At the ML-r²SCAN level, Hf3Ag9Ga2 [Immm] shows a ħω_p of 3.64 eV.

According to ML-r²SCAN+rVV10, PtGa2SiS6 [P-4] has an effective hole mass of 2.16 m₀.

At the ML-r²SCAN+rVV10 level, the (0 1 1) face of SrNi2O4 [Fmmm] shows a valence band maximum below the vacuum level of 4.50 eV.

At the ML-r²SCAN+rVV10 with HSE06 band edges level, a substitutional iron impurity at the strontium site in SrCd2As2 [P-3m1] (remark: further charges may be stable) shows an ε(-/0) − Ev of 0.89 eV.

According to ML-r²SCAN+rVV10, As3Pd4 [Pbcm] has a bulk modulus B0 of 137 GPa.

At the ML-r²SCAN level, NaHfF5 [Cc] shows an ion-clamped dielectric constant (r²SCAN) of 2.16.

At the ML-r²SCAN level, FeNiIrRh3 [Fm-3m] shows a bulk modulus B0 of 255 GPa.

At the ML-HSE06 + SOC level, ZnS0.1875Se0.8125/Si0.40625Ge0.59375 on AlP0.75Sb0.25(001) (remark: this method failed a lab check) shows a conduction band offset of Si0.40625Ge0.59375 with respect to ZnS0.1875Se0.8125 of -0.12 eV.

At the ML-r²SCAN+rVV10 level, CoNS [Pca2_1] (temperature: 300) shows an isotopically pure average lattice thermal conductivity at 300 K (r2SCAN, BTE) of 51 W/(m·K).

At the ML-HSE06 + SOC level, Si0.53125Ge0.46875/In0.9375Al0.0625As0.6875P0.3125 on Si0.5Ge0.5(001) (remark: this method failed a lab check) shows a conduction band offset of In0.9375Al0.0625As0.6875P0.3125 with respect to Si0.53125Ge0.46875 of -0.19 eV.

At the ML-r²SCAN with HSE06 band edges level, a film of Ti2Ga3 on ZnO(0001) (remark: this method failed a lab check) shows an Ec − EF at the interface of -0.88 eV.

According to ML-r²SCAN, Li4Be3(PO4)3Br [P-43n] has an electron effective mass m* of 0.55 m₀.

According to ML-r²SCAN, amorphous Al49S45Ga6 (remark: a learned potential made the glass) has an ε(0) of 10.2.

According to ML-r²SCAN+D3, amorphous Si24Ge17Sb8Te40Se11 (remark: a learned potential made the glass) has a form. energy of 0.01 eV atom⁻¹.

According to ML-r²SCAN+rVV10, P2S5 (phosphorus(V) sulfide) [P-1] has an orientation-averaged linear expansion coefficient α(300 K) of 22.0 ×10⁻⁶ K⁻¹.

At the ML model of the study of a defect (r²SCAN, against HSE06's band edges) level, interstitial magnesium in BeZnSi2P4 [I-4] (remark: further charges may be stable) shows a defect formation energy at mid-gap under the most favorable growth conditions of 2.58 eV.